Values estimated by a neural network for possibly hypothetical materials (not simulated directly)

crystal; space group; case; functional; remark; result
tetragonal Co2Si2Sr; I4/mmm, tetragonal; -; ML-r2SCAN, quasi-harmonic to first order; -; αV/3 at 300 K (r2SCAN) 10.3 ppm/K
Fd-3m PrPt2 (100)/P-3m1 HfS2 (0001) interface; -; -; ML-r2SCAN+rVV10 with HSE06 band edges; "this method failed a lab check; 4f levels left out"; Schottky barrier to the conduction band 0.24 eV
a-SiO2/(Rb,Y)Ox/a-HfO2 (Rb:Y = 50:50 in the interlayer); -; -; ML-DFT (r2SCAN); "a learned potential made the glass; this method failed a lab check; the HfO2 is largely crystalline"; threshold voltage shift -1.264 V
SrMgP3O2N5; P21/c; (120) surface; ML-DFT (r2SCAN); -; ionization potential 5.13 eV